Machine-learning estimates for known or invented materials (not first-principles results)

* Na3O4P (P-43n), Na diffusion via vacancies, ion charge: 1, path: the easiest: ML-r²SCAN on a learned potential's paths E_m 0.35 eV
* Si2BAs (I-42d), As migration by the vacancy mechanism, path: the easiest: ML-r²SCAN on a learned potential's paths E_m 2.97 eV
* BeS (P63mc), Be migration by the vacancy mechanism, charge: 2, path: the easiest: ML-r²SCAN on a learned potential's paths E_m 1.54 eV
* YSi4 (P4/mbm), Si migration by the vacancy mechanism, path: the easiest: ML-r²SCAN on a learned potential's paths E_m 0.36 eV
* CaCl2 (I4_1/amd), Cl diffusion via vacancies, ion charge: -1, path: the easiest: ML-r²SCAN on a learned potential's paths E_m 0.36 eV
* AlLa3Pt8 (R-3m), Pt diffusion via vacancies, path: the easiest: ML-r²SCAN on a learned potential's paths E_m 1.48 eV
* YAP (AlO3Y), Y diffusion via vacancies, ion charge: 3, path: the easiest: ML-r²SCAN on a learned potential's paths E_m 4.15 eV
* CaMgAu (Pnma), Au migration by the interstitial mechanism, path: the easiest: ML-r²SCAN on a learned potential's paths E_m 0.52 eV
* Si (Fm-3m), Si diffusion via vacancies, path: the easiest: ML-r²SCAN on a learned potential's paths E_m 0.32 eV
* AlAsSSc (R3m), S diffusion via vacancies, path: the easiest: ML-r²SCAN+rVV10 on a learned potential's paths E_m 2.06 eV
* CaMnHf2Se6 (I41/amd), Ca migration by the vacancy mechanism, charge: 1, path: the easiest: ML-HSE06 on a learned potential's paths E_m 0.90 eV
* AgGaS2 (I-42d), Ag diffusion via vacancies, ion charge: 1, path: the easiest: ML-r²SCAN+rVV10 on a learned potential's paths E_m 0.51 eV
* Zr (Im-3m), Zr diffusion via vacancies, path: the easiest: ML-r²SCAN on a learned potential's paths E_m 0.33 eV
* BaBi2Si (C2/c), Si diffusion via vacancies, path: the easiest: ML-r²SCAN on a learned potential's paths E_m 0.93 eV
* Sc2Ti3Ge3 (P63/mcm), Ti migration by the vacancy mechanism, path: the easiest: ML-r²SCAN on a learned potential's paths E_m 1.82 eV
* KLa12Sn2MoO24 (R-3), La migration by the interstitial mechanism, charge: 1, path: the easiest: ML-HSE06 on a learned potential's paths E_m 1.62 eV